# Properties predicted by machine learning for known or invented materials (not calculations)

Compound; Space group; Theory; Remark; Result
ZnIn5Co22N7; Pmmn, No. 59; ML-r²SCAN; -; resistivity times mean free path along worst axis 66 ×10⁻¹⁶ Ω m²
K2Ca2BiSb; P4mm, No. 99; ML-r2SCAN shifted to the HSE06 gap+SOC; -; predicted onset above band gap 0.188 eV
Sm(SeS3)Br; Pnma; ML-r2SCAN shifted to the HSE06 gap; 4f levels left out; predicted onset above band gap 0.163 eV
Y2V4Sn2MoO19; Pa-3, No. 205; ML-r²SCAN; -; total infrared intensity 27931 km/mol